Machine-learning estimates, not calculations

A Na–Sr defect pair (Na_i–Sr_Hf) in monoclinic hafnium oxide (No. 14) was studied in estimated HSE06 (remark: shallow levels aren't counted), where its trap level Et − Ev (2+/+) equals 0.33 eV.
Within estimated HSE06, a H–Ca defect pair (H_i–Ca_Al) in theta-alumina is found to have a binding energy of the complex (positive means attraction) for neutral pair from neutral constituents of 5.57 eV.
A Cr–Ga defect pair (Cr_i–Ga_Si) in α-quartz silica (No. 154) was studied in ML-estimated HSE06 (remark: shallow levels aren't counted), where its trap level Et − Ev (0/-) equals 5.91 eV.
Pd diffusing interstitially in scandium oxide (No. 206) (bixbyite, q=0) was studied in ML-estimated HSE06, where its migration barrier equals 0.79 eV.
Within ML-predicted HSE06, interstitial C next to interstitial Fe in C (Fd-3m) is found to have a binding energy of the complex (positive means attraction) for Fermi level in the middle of the gap of 3.43 eV.
Within estimated HSE06, a vacancy–Mn defect pair (Va_Ga–Mn_In) in IGZO (No. 10) (ordered alloy phase) (remark: shallow levels aren't counted) is found to have a trap level Et − Ev (2-/3-) of 2.01 eV.
A F–Cu defect pair (F_i–Cu_Si) in silicon was studied in ML-estimated HSE06, where its binding energy of the complex (positive means attraction) for (Cu_Si–F_i)^+ from Cu_Si^0 + F_i^+ equals 0.91 eV.
Within estimated r2SCAN, migration of the Ag_Pt–Va_Pt pair in platinum is found to have a migration barrier of 1.48 eV.
Within estimated HSE06, a N–W defect pair (N_i–W_Y) in cubic yttrium oxide (remark: shallow levels aren't counted) is found to have a trap level Et − Ev (3+/2+) of 1.4 eV.
Ga on Sr's site next to In on Ti's site in tetragonal SrTiO3 (I4/mcm) was studied in surrogate HSE06, where its binding energy of the complex (positive means attraction) for (Ga_Sr–In_Ti)^2- from Ga_Sr^- + In_Ti^- equals -0.03 eV.
Within ML-estimated HSE06, a Ti–As defect pair (Ti_O–As_Ti) in anatase titanium dioxide is found to have a binding energy of the complex (positive means attraction) for Fermi level at the conduction band minimum of 1.86 eV.
Within estimated HSE06, Y on Ga's site next to Y on Ga's site in wurtzite GaN (P63mc) is found to have a binding energy of the complex (positive means attraction) for (Y_Ga–Y_Ga)^0 from Y_Ga^0 + Y_Ga^0 of -0.11 eV.